{"formula": "V₄CoSnPd₂Se₁₀", "sg": "R3̄m, #166", "xc": "ML-DFT (r2SCAN)", "bandwidth of hyperbolic dispersion [eV]": 0.00}
{"formula": "HfTi₃Al₃", "sg": "I4̄, #82", "xc": "ML-DFT (r2SCAN)", "bandwidth of hyperbolic dispersion [eV]": 0.00}
{"formula": "Ba₄LiMgSn₂Ir", "sg": "Pmma, #51", "xc": "ML-DFT (r2SCAN)", "bandwidth of hyperbolic dispersion [eV]": 0.00}
{"formula": "La8Mg4Cu11Pt4", "sg": "P2/m", "xc": "ML-DFT (r2SCAN)", "bandwidth of hyperbolic dispersion [eV]": 0.00}
{"formula": "ZnGa5", "sg": "P-62m", "xc": "ML-DFT (r2SCAN)", "bandwidth of hyperbolic dispersion [eV]": 0.00}
{"formula": "NiIr2Pt", "sg": "P4/mmm", "xc": "ML-DFT (r2SCAN)", "bandwidth of hyperbolic dispersion [eV]": 0.00}
{"formula": "MgScSr₆", "sg": "C2/m, #12", "xc": "ML-DFT (r2SCAN)", "bandwidth of hyperbolic dispersion [eV]": 0.00}
{"formula": "Te₂W₄Mo", "sg": "R3̄m, #166", "xc": "ML-DFT (r2SCAN)", "bandwidth of hyperbolic dispersion [eV]": 0.00}
{"formula": "Rh₄TiSb₂", "sg": "P4/mmm, #123", "xc": "ML-DFT (r2SCAN)", "bandwidth of hyperbolic dispersion [eV]": 0.00}
{"formula": "Y2Ga8Mn", "sg": "Cmmm", "xc": "ML-DFT (r2SCAN)", "bandwidth of hyperbolic dispersion [eV]": 0.00}
{"formula": "Hf₉Zr₆Ti₅P₂₀", "sg": "Pmn2₁, #31", "xc": "ML-DFT (r2SCAN)", "bandwidth of hyperbolic dispersion [eV]": 0.00}
{"formula": "YIrZnAl₂", "sg": "P4/mmm, #123", "xc": "ML-DFT (r2SCAN)", "bandwidth of hyperbolic dispersion [eV]": 0.00}
{"formula": "LaAl12RhAu5", "sg": "P4/mbm", "xc": "ML-DFT (r2SCAN)", "bandwidth of hyperbolic dispersion [eV]": 0.00}
{"formula": "Sr₃Y₃ScO₈", "sg": "R3̄m, #166", "xc": "ML-r2SCAN+rVV10", "bandwidth of hyperbolic dispersion [eV]": 0.00}
{"formula": "Ni₄Pt₄Ag", "sg": "I4/mmm, #139", "xc": "ML-DFT (r2SCAN)", "bandwidth of hyperbolic dispersion [eV]": 0.00}
{"formula": "La₄C₂N₅", "sg": "C2/m, #12", "xc": "ML-DFT (r2SCAN)", "bandwidth of hyperbolic dispersion [eV]": 0.41}
{"formula": "Sr₂NiMnC", "sg": "P4/mmm, #123", "xc": "ML-DFT (r2SCAN)", "bandwidth of hyperbolic dispersion [eV]": 0.00}
{"formula": "GaMgPd₆", "sg": "P4/mmm, #123", "xc": "ML-DFT (r2SCAN)", "bandwidth of hyperbolic dispersion [eV]": 0.00}
{"formula": "Ba₂Rh₃AuAs₄", "sg": "P4̄m2, #115", "xc": "ML-r2SCAN+rVV10", "bandwidth of hyperbolic dispersion [eV]": 0.00}
{"formula": "RhHf₃S₆", "sg": "R3̄, #148", "xc": "ML-DFT (r2SCAN)", "bandwidth of hyperbolic dispersion [eV]": 0.00}
{"formula": "AuSb₄", "sg": "P2₁/c, #14", "xc": "ML-r2SCAN+rVV10", "bandwidth of hyperbolic dispersion [eV]": 0.00}
{"formula": "Ni₅Ru₂Rh₂", "sg": "Cmce, #64", "xc": "ML-DFT (r2SCAN)", "bandwidth of hyperbolic dispersion [eV]": 0.00}
{"formula": "La₂Fe₃Co₆Si₇", "sg": "Cmmm, #65", "xc": "ML-DFT (r2SCAN)", "bandwidth of hyperbolic dispersion [eV]": 0.00}
{"formula": "HfCuIn₁₄", "sg": "C2/m, #12", "xc": "ML-DFT (r2SCAN)", "bandwidth of hyperbolic dispersion [eV]": 0.00}